Estimates for ideal, clean interfaces

{"compound": "Li(110) bonded to fluorite-structured NiSi₂(111)", "method": "ML-r²SCAN+rVV10", "remark": "this method has passed no lab check, and failed one on pairs that react", "work of separation [J/m2]": 2.2}
{"compound": "VN(100) [Fm-3m] on a Ti₃InN(100) [Pm-3m] substrate", "method": "ML-r²SCAN+rVV10", "work of separation [J/m2]": 4.8}
{"compound": "MgBe₂N₂(0001) [P-3m1] on a K₂S(110) [Fm-3m] substrate", "method": "ML-r²SCAN+rVV10", "work of separation [J/m2]": 0.4}
{"compound": "YbPd(110) [Pm-3m] on a PdS(110) [P4₂/m] substrate", "method": "ML-r²SCAN+rVV10", "remark": "this method failed a lab check: work of separation", "work of separation [J/m2]": 2.9}
{"compound": "Hf₂Si(001) [I4/mcm] on a Ti₃AlC(100) [Pm-3m] substrate", "method": "ML-r²SCAN+rVV10", "work of separation [J/m2]": 4.3}
{"compound": "YIr₂(100) [Fd-3m] on a Rb₂S₃(100) [Cmc2₁] substrate", "method": "ML-r²SCAN+rVV10", "remark": "this method failed a lab check: work of separation", "work of separation [J/m2]": 2}
{"compound": "FeP₂(101) [Pnnm] on a Cu₂WS₄(001) [I-42m] substrate", "method": "ML-r²SCAN+rVV10", "work of separation [J/m2]": 0.7}
{"compound": "P4/mmm Sr2Nb5O9(001) on P4/mmm TiAl(110)", "method": "ML-r²SCAN+rVV10", "work of separation [J/m2]": 2.2}
{"compound": "Ni₃Sn₄(100) [C2/m] on a Ti₂O₃(01-12) [R-3c] substrate", "method": "ML-r²SCAN+rVV10", "work of separation [J/m2]": 1.8}
{"compound": "Cr(110) bonded to scheelite-structured CaWO₄(001)", "method": "ML-r²SCAN+rVV10", "remark": "this method failed a lab check: a work of adhesion's change between two substrates", "work of separation [J/m2]": 1.7}
{"compound": "P-6m2 MoP(10-11) on P6/mmm VB2(10-11)", "method": "ML-r²SCAN+rVV10", "work of separation [J/m2]": 3.1}
{"compound": "LaZn(110) [Pm-3m] on a Pd₄Se(100) [P-42₁c] substrate", "method": "ML-r²SCAN+rVV10", "work of separation [J/m2]": 3.9}
{"compound": "Ca₄Al₆O₁₃(100) [I-43m] on a ZnTe(100) [F-43m] substrate", "method": "ML-r²SCAN+rVV10", "work of separation [J/m2]": 0.7}
{"compound": "Ti₃InN(100) [Pm-3m] on an Ag₂SiS₃(001) [P2₁/c] substrate", "method": "ML-r²SCAN+rVV10", "remark": "this method failed a lab check: work of separation", "work of separation [J/m2]": 1.8}
{"compound": "Cu(111) on Pt-ended PtCoO2(0001) (delafossite structure)", "method": "ML-r²SCAN+rVV10", "remark": "this method has passed no lab check, and failed one on pairs that react", "work of separation [J/m2]": 4.9}
{"compound": "Ti₂N(110) [P4₂/mnm] on a PtAl(111) [P2₁3] substrate", "method": "ML-r²SCAN+rVV10", "work of separation [J/m2]": 4.9}
{"compound": "Im-3m Fe(100) on Fm-3m NaCl(100)", "method": "ML-r²SCAN+rVV10", "remark": "this method failed a lab check: work of separation", "work of separation [J/m2]": 0.3}
{"compound": "CoPt(001) [P4/mmm] on an YCuO₂(11-22) [P6₃/mmc] substrate", "method": "ML-r²SCAN+rVV10", "remark": "this method failed a lab check: work of separation", "work of separation [J/m2]": 1.6}
{"compound": "Co(100) [Fm-3m] on a ZnS(10-10) [P6₃mc] [4H polytype] substrate", "method": "ML-r²SCAN+rVV10", "remark": "this method failed a lab check: work of separation", "work of separation [J/m2]": 1.5}
{"compound": "Sc(0001) on W2C(101) (ζ-Fe2N structure)", "method": "ML-r²SCAN+rVV10", "remark": "this method has passed no lab check, and failed one on pairs that react", "work of separation [J/m2]": 4.4}
{"compound": "TlCl(100) [Pm-3m] on a BiGaO₃(001) [Pcca] substrate", "method": "ML-r²SCAN+rVV10", "work of separation [J/m2]": 0.3}
{"compound": "PdHg(101) [P4/mmm] on an In(101) [I4/mmm] substrate", "method": "ML-r²SCAN+rVV10", "work of separation [J/m2]": 1.7}
{"compound": "Ag(111) bonded to BN(110) (zinc blende type)", "method": "ML-r²SCAN+rVV10", "remark": "this method failed its lab check", "work of separation [J/m2]": 0.9}
{"compound": "MoB₂(01-12) [R-3m] on a TbZn(110) [Pm-3m] substrate", "method": "ML-r²SCAN+rVV10", "work of separation [J/m2]": 3.1}